Machine-learning estimates, not calculations

With ML-r2SCAN+rVV10, we obtain for tetragonal Ir3Si(001) on rhombohedral CaCN2(01-12) (remark: this method failed a lab check: work of separation) a work of separation of 1.05 J/m².

With ML-r2SCAN+rVV10, we obtain for cubic BaNbO3(110) on L12 NbIr3(110) a work of separation of 2.88 J/m².

Calculations on tetragonal Sn(101) on zircon-type TbPO4(110) with ML-r2SCAN+rVV10 (remark: this method failed a lab check: work of separation) yield a work of separation of 0.39 J/m².

Calculations on P63/mmc NiSb(0001) on P-3m1 AgScSe2(10-10) with ML-r2SCAN+rVV10 (remark: this method failed a lab check: work of separation) yield a work of separation of 2.09 J/m².

Calculations on P63/mmc Zr(0001) on I41/amd Mo2N(101) with ML-r2SCAN+rVV10 yield a work of separation of 4.51 J/m².

With ML-r2SCAN+rVV10, we obtain for cubic Nb3Sn(100) on tetragonal Zr3Si(100) a work of separation of 4.12 J/m².

Calculations on bcc Nb(110) on cubic RbCaF3(100) with ML-r2SCAN+rVV10 (remark: this method failed a lab check: work of separation) yield a work of separation of 0.7 J/m².

Calculations on cubic La(111) on A15 Cr3Si(100) with ML-r2SCAN+rVV10 yield a work of separation of 3.26 J/m².